* triclinic Zr₂Bi₆P₃Se₇S₆ [P-1]: ML-r2SCAN hole polaron mass 2.11 m_e
* Sr2CaSnTe4 [P1]: ML-r2SCAN+rVV10 and r2SCAN hole polaron mass 1.00 m_e
* orthorhombic Zn₂CuP₃O₁₀ [Pmc2₁]: ML-r2SCAN hole polaron mass 18.0 m_e
* cubic Na₈TiP₄ [Fd-3m]: ML-r2SCAN hole polaron mass 3.16 m_e
* CdInSbTe [R3m]: ML-r2SCAN+rVV10 and r2SCAN hole polaron mass 0.324 m_e
* In3BiTe3Se3 [Pmc21]: ML-r2SCAN+rVV10 and r2SCAN hole polaron mass 1.20 m_e
* monoclinic Be₉AlZn₂Mo₈N₁₉ [Pm]: ML-r2SCAN hole polaron mass 0.89 m_e
* tetragonal Na₂GaAlSe₄ [I-4]: ML-r2SCAN+rVV10 and r2SCAN hole polaron mass 0.83 m_e
* trigonal Bi₄HgTe₇ [P-3m1]: ML-r2SCAN+rVV10 and r2SCAN hole polaron mass 0.252 m_e
* monoclinic Ba₆BiAs₂P [P2₁/c]: ML-r2SCAN+rVV10 and r2SCAN hole polaron mass 1.86 m_e
* tetragonal WBSe₃ [P4/mmm]: ML-r2SCAN+rVV10 and r2SCAN hole polaron mass 0.76 m_e
* monoclinic Ba₄GeTeS₃O₃ [P2₁/c]: ML-r2SCAN+rVV10 and r2SCAN hole polaron mass 2.88 m_e
* monoclinic SrMgHf₂S₆ [C2/m]: ML-r2SCAN hole polaron mass 1.17 m_e
* triclinic MgSc₂In₂Te₇ [P-1]: ML-r2SCAN+rVV10 and r2SCAN hole polaron mass 0.58 m_e
* orthorhombic Sr₂SnO₃ [Immm]: ML-r2SCAN+rVV10 and r2SCAN hole polaron mass 1.16 m_e
* orthorhombic La₅As₃Se₃ [Pmm2]: ML-r2SCAN+rVV10 and r2SCAN hole polaron mass 0.68 m_e
* tetragonal BaW₂O₇ [I4/mmm]: ML-r2SCAN hole polaron mass 7.0 m_e
* rhombohedral ZrTa₃O₆ [R-3]: ML-r2SCAN+U hole polaron mass 3.9 m_e
* triclinic SbB₃Se₆ [P-1]: ML-r2SCAN hole polaron mass 1.41 m_e
* monoclinic C₇H₈O [P2₁]: ML-r2SCAN hole polaron mass 7.7 m_e
* tetragonal Ti₃Pt₄Ge₄ [I-42m]: ML-r2SCAN hole polaron mass 1.18 m_e
* orthorhombic Eu₉Nb₆Zn₇P₄O₄₁ [Pccm]: ML-r2SCAN hole polaron mass 16.8 m_e
* monoclinic FeAsTe [P2₁]: ML-r2SCAN+rVV10 and r2SCAN hole polaron mass 1.61 m_e
* Ba2MgAsSb [Cmc21]: ML-r2SCAN+rVV10 and r2SCAN hole polaron mass 0.56 m_e